Estimated by a model fitted to DFT

When a defect pair of interstitial Be and interstitial Cu in monoclinic HfO2 in P21/c is calculated with ML-HSE06 (remark: shallow levels aren't counted), the (+3/+1) defect level below the bottom of the conduction band is 1.72 eV.
When diffusion of Ta-site La via Ta vacancies in hexagonal TaN in P-6m2 (WC-type) is calculated with ML-r2SCAN, the migration barrier is 4.21 eV.
We ran estimated r2SCAN on diffusion of C-site vanadium via C vacancies in cubic SiC in F-43m (3C, neutral charge state) and found that its migration barrier is 5.17 eV.
We ran estimated HSE06 on a defect pair of Zr-site Mg and Hf-site Si in monoclinic ordered Hf0.5Zr0.5O2 in Pc (alloy with ordered site occupancy) and found that its E_b for Fermi level at the host's own trapped hole's level (isolated defects minus complex) is 0.74 eV.
When a defect pair of Cd-site B and Te-site F in zinc-blende CdTe is calculated with ML-HSE06, the E_b for Fermi energy at the conduction band edge (isolated defects minus complex) is 0.67 eV.
We ran surrogate HSE06 on a defect pair of Ge-site Al and Ge-site Ti in tetragonal GeO2 and found that its E_b for neutral defects (isolated defects minus complex) is 0.07 eV.
When a defect pair of Al-site Fe and Al-site In in alpha-Al2O3 is calculated with surrogate HSE06 (remark: shallow levels aren't counted), the (−1/−2) defect level below the bottom of the conduction band is 0.73 eV.
When interstitial Cr (Cr_i) diffusion in cubic MgO in Fm-3m (rock-salt, 2+ charge state) is calculated with estimated HSE06, the migration barrier is 0.69 eV.
We ran surrogate HSE06 on a defect pair of an In substitutional and a Te substitutional in diamond-cubic Ge and found that its E_b for In_Ge′ + Te_Ge^{••} → (In_Ge-Te_Ge)^{•} (isolated defects minus complex) is 0.89 eV.
We ran estimated HSE06 on a defect pair of Ti-site Mg and interstitial Fe in tetragonal SrTiO3 in I4/mcm and found that its E_b for Fermi level at the host's own trapped hole's level (isolated defects minus complex) is 0.41 eV.
When interstitial Se (Se_i) diffusion in rhombohedral YOF in R-3m (rhombohedral, neutral charge state) is calculated with ML-estimated r2SCAN, the migration barrier is 1.11 eV.
When interstitial Ga (Ga_i) diffusion in hexagonal ZnO in P63mc (wurtzite, 1+ charge state) is calculated with surrogate r2SCAN, the migration barrier is 0.74 eV.
We ran surrogate HSE06 on a defect pair of O-site F and interstitial C in anatase (TiO2) (remark: shallow levels aren't counted) and found that its acceptor ionization energy (0/−1) is 3.65 eV.
We ran ML-predicted HSE06 on a defect pair of interstitial Co and interstitial Mn in Si-I and found that its E_b for Co_i^{×} + Mn_i^{×} → (Co_i-Mn_i)^{×} (isolated defects minus complex) is 0.75 eV.
When a defect pair of O-site Cl and Sn-site Ge in romarchite (SnO) is calculated with surrogate HSE06, the E_b for Fermi energy at the conduction band edge (isolated defects minus complex) is 0.03 eV.
We ran ML-estimated HSE06 on a defect pair of Mo-site Sr and Mo-site Y in 2H-MoS2 and found that its E_b for neutral defects (isolated defects minus complex) is 1.19 eV.